Estimates from a network trained on simulations for real and hypothetical materials (not calculations)

Nb6V3O11 [R-3m]; ML-r2SCAN+U+rVV10; largest spin moment within a sphere 2.0 μB
Cr4SnGaN2 [P-6m2]; ML-r2SCAN meta-GGA; resistivity times mean free path along best axis 20 ×10⁻¹⁶ Ω m²
Rb2YAcS4 [P2/m]; ML-DD-r2SCANH with spin-orbit coupling; excess of the least direct gap over the band gap by DD-r2SCANH 0.03 eV
Ag2CuGeBr6 [P2_1/m]; ML-r2SCAN+rVV10 shifted to the HSE06 gap; refractive index at long wavelengths 2.4
monoclinic La2Si2O7(011) with a hexagonal MoTe2(0001) overlayer; ML-r2SCAN+rVV10 with HSE06 band edges; conduction offset (film less substrate) -4.9 eV
P63/mmc TiSe(10-10) on P21/c Ba2Bi2O5(100); ML-r2SCAN+rVV10; shortest distance across 1.8 Å
fcc Ag(100) on top of palmierite-type Sr3V2O8(01-15); ML-r2SCAN+rVV10; interface dipole 0.8 eV
AcNb2BiO8 [C2]; ML-r2SCAN shifted to the HSE06 gap + SOC; onset of direct absorption at 1 per μm 4.3 eV
Cd3Ni3MnO8 [R-3m]; ML-r2SCAN+U shifted to the HSE06 gap; birefringence at 589 nm 0.06
ordered Sr1.5Ca1.5SnI4Cl4 [C2/m]; ML-r2SCAN+rVV10; hole density of states mass 2.9 m_e
SiSe [Cmc2_1]; ML-r2SCAN meta-GGA; distance to the next conduction band 1.0 eV
Zr2Si [Pnma]; ML-r2SCAN meta-GGA; hydrostatic bulk modulus 123 GPa
YRhO3 [Cmcm]; ML-r2SCAN meta-GGA; electron mass (along c) 1.7 m_e
C9H16N2O4S [P2_1]; ML-r2SCAN+rVV10; elastic constant (C11) 27 GPa
P4/mmm MnGa(001) on F-43m MgTe(110); ML-r2SCAN+rVV10 with HSE06 band edges (remark: this method failed a lab check); hole barrier 2.0 eV
Eu4I2Cl4O [P6_3mc]; ML-r2SCAN+rVV10 and HSE06; largest longitudinal e 0.1 C/m²